| formula | functional | remark | valence band offset Ev(first layer) − Ev(second layer) [eV] |
|---|---|---|---|
| Si0.96875Ge0.03125/Si0.625Ge0.375 on Si0.5Ge0.5(001) | ML-HSE06+SOC | this method failed a lab check | -0.17 |